Estimates, from a fitted model

# ML-estimated energy gap [eV]
SrGa$_2$Se$_4$: 2.93
CeOAsSe$_2$: 0.83
KMoP$_2$Se$_7$: 1.52
Ba$_3$V$_2$Te$_9$ (P2$_1$/c, #14): 0.50
GeTe$_{0.92}$S$_{0.08}$: 0.69
Ga$_2$Si$_{1.8}$Ge$_{0.2}$H$_4$O$_9$: 6.16
Cs$_4$Ti$_3$Se$_{14}$: 1.37
Zn$_3$Sn$_3$TeO$_8$: 2.38
TlPb$_{0.92}$Sn$_{0.08}$I$_3$: 2.10
Sn0.9Ti0.1O2: 3.91
BaAlInSe$_4$: 3.03
V$_4$Cu$_9$Br$_2$O$_{18}$: 1.71
Na0.85Li0.15PtF6: 1.62
ZnHg3Se1.85O0.15Cl4: 2.30
Mg0.6Ni0.4O: 3.91
RbSmHo2Se2O3: 2.92
Zn$_2$SmInS$_5$: 2.51
BaI0.4Cl0.6F: 6.26
Ba0.12Sr1.88MgWO6: 3.57
Rb$_3$Er$_2$Br$_9$: 4.99
Na$_2$MgSnSe$_4$: 2.30
Cu3Cl0.03Br0.97O0.396: 2.01
Ga$_5$As$_3$S$_3$: 1.86
Pr$_2$NdBrO$_4$: 4.02
GeOS$_{0.99}$Se$_{0.01}$: 3.86
Fe$_{0.87}$Mg$_{0.13}$O: 1.81
ScCd$_2$Se$_6$V: 0.95
BiCuOS0.2Se0.8: 0.83
RbBiSn$_2$O$_6$: 3.01
Li$_4$ZrS$_4$: 3.17
Mn$_{1.86}$In$_{1.14}$O$_4$: 2.06
AgSbO$_2$: 2.56